Machine-learning estimates, not calculations

ML-r²SCAN+rVV10 run on film of cubic Ir(110) on cubic TiN(100) finished: work of separation = 3.16 J/m²
ML-r²SCAN+rVV10 run on film of tetragonal NbRu(101) on hexagonal ZrTe(101̄0) finished: work of separation = 1.98 J/m²
ML-r²SCAN+rVV10 run on film of cubic Th(111) on TiSi₂(010) (Fddd) finished: work of separation = 2.7 J/m²
ML-r²SCAN+rVV10 run on film of rhombohedral ZnPtF₆(123̄2) on hexagonal CdSe(101̄0) finished: work of separation = 0.79 J/m²
ML-r²SCAN+rVV10 run on film of trigonal CaMg₂As₂(0001) on cubic C(111) finished: work of separation = 1.84 J/m²
ML-r²SCAN+rVV10 run on film of hexagonal GaN(0001)A on 6H SiC(0001)A finished: work of separation = 4.28 J/m²
ML-r²SCAN+rVV10 run on film of cubic ThGe(100) on rhombohedral Ca₂AsI(101̄4) (remark: this method failed a lab check: work of separation) finished: work of separation = 1.31 J/m²
ML-r²SCAN+rVV10 run on Im-3m Ta(110) on I4/m Nb5Te4(110) finished: work of separation = 2.3 J/m²